Machine-learning estimates, not calculations

With ML-predicted HSE06, we obtain for Ga occupying one O site in the first coordination shell of the Ca_Al substitutional defect in corundum (Al2O3) a binding energy (positive if they attract) (Ca_Al(-1) + Ga_O(+1) → Ca_Al–Ga_O(0)) of 1.32 eV.
With ML-predicted HSE06, we obtain for N on the O sublattice and one O atom in an interstitial position on neighbouring sites in alpha-quartz SiO2 in P3221 a binding energy (positive if they attract) (between neutral defects) of 2.02 eV.
Calculations on Sc on Al's site next to interstitial Ni in wurtzite AlN with estimated HSE06 yield an association energy for Sc_Al(0) + Ni_i(+1) → Sc_Al–Ni_i(+1) of 0.24 eV.
With ML-HSE06, we obtain for substitutional In on the B sublattice next to Li in place of one B atom in c-BN an equilibrium binding energy at mid-gap of -0.03 eV.